crystal  method  remark  E_form [eV/atom]
Ti₂₉.₃Sr₆O₆₄.₇ glass  ML-r2SCAN+rVV10  a learned potential made the glass  -3.36
Si₂₈.₅Al₃.₈B₂.₁O₆₅.₇ glass  ML-r2SCAN+rVV10  a learned potential made the glass  -2.96
In₁₄.₇Sn₈.₆Zr₈.₆Ge₃.₉O₆₄.₂ glass  ML-r2SCAN+rVV10  a learned potential made the glass  -2.24
TiSi glass (atomic ratio Ti:Si = 69:31)  ML-r²SCAN  a learned potential made the glass  -0.44
MoCaTaSi glass (atomic ratio Mo:Ca:Ta:Si = 42:24:15:19)  ML-r²SCAN  a learned potential made the glass  0.09
NiNaAs glass (atomic ratio Ni:Na:As = 88:7:5)  ML-r2SCAN+rVV10  a learned potential made the glass  0.14
Ba₁₇.₆Ge₁₃.₃Ti₈.₂O₆₀.₈ glass  ML-r2SCAN+rVV10  a learned potential made the glass  -2.79
amorphous Si57Ti26B9Ge8 oxide  ML-r2SCAN+rVV10  a learned potential made the glass  -2.89
TiZrSiB glass (atomic ratio Ti:Zr:Si:B = 38:31:14:17)  ML-r²SCAN  a learned potential made the glass  -0.33
AsTeSe glass (atomic ratio As:Te:Se = 9:33:58)  ML-r2SCAN+rVV10  a learned potential made the glass  0.08
Si–Al–O–N glass (22 at.% Si, 19.5 at.% Al, 29.3 at.% O and 29.3 at.% N)  ML-r2SCAN+rVV10  a learned potential made the glass  -2.07
Si–Bi–O–N glass (34.6 at.% Si, 5.2 at.% Bi, 27.1 at.% O and 33.2 at.% N)  ML-r2SCAN+rVV10  a learned potential made the glass  -1.71